Learned estimates of DFT results for known or invented materials (not simulated directly).

With ML-r²SCAN, we obtain for BaMgAl2Si2 (P-3m1) an unscreened Drude plasma energy of 4.95 eV.
Calculations on trigonal C27CoInSi32 (P-3) with ML-r²SCAN yield a cell volume per atom of 11.4 Å3/atom.
With ML-r²SCAN+rVV10, we obtain for monoclinic Bi4MnTe7 (C2/m) a formation energy with SOC of -0.23 eV atom⁻¹.
With ML-r²SCAN, we obtain for Zn2Rh2GeSi (P4mm) a ρλ figure of merit along the worst transport axis of 17.3 ×10⁻¹⁶ Ω m².
Calculations on hexagonal Al3Cr2Rh (P63/mmc) with ML-r²SCAN yield a Poisson's ratio of 0.227.
With ML-r²SCAN, we obtain for monoclinic Ge3La2SbSn10 (P21/m) a cohesive energy of the solid of 3.65 eV atom⁻¹.
Calculations on HgHfCl6 (P1) with ML-r²SCAN + spin-orbit coupling yield a linear spin-splitting coefficient of the conduction band of 0.0781 eV Å.
With ML-r²SCAN, we obtain for BaSr2Ga3Sn11Pd2 (P4mm) a resistivity–mean free path product along the best axis of 17.6 ×10⁻¹⁶ Ω m².
With ML-r²SCAN, we obtain for tetragonal LaMg3Pd4 (P4/mmm) a color coordinate L* of 81.2.
Calculations on orthorhombic GeP3RbSiSn (Cmc21) with ML-r²SCAN+rVV10 yield a ρ of 3.57 g/cm3.
Calculations on a (310) slab of monoclinic C7H5I2O2Re (C2/m) with ML-r²SCAN yield a predicted Eg(surface) of 1.81 eV.
With ML-r²SCAN, we obtain for tetragonal Ru3Sc4V (I4/mmm) a second-order elastic constant C44 of 56.2 GPa.
Calculations on N at the O position in Ruddlesden–Popper Ba3O7Zr2 with ML-r²SCAN with HSE06 band edges (remark: further charges may be stable) yield a (0/1−) acceptor level below the conduction band of 2.79 eV.
With ML-r²SCAN + spin-orbit coupling, we obtain for orthorhombic H6C6IBr (Aem2) a linear spin-splitting coefficient of the conduction band of 0.1340 eV Å.
Calculations on triclinic CdGeLiP2 (P-1) with ML-r²SCAN+rVV10 shifted to the HSE06 gap yield a static refractive index n(0) of 3.19.
Calculations on RbLi2Zn2F7 (P21/c) with ML-r²SCAN yield a bulk modulus of 55 GPa.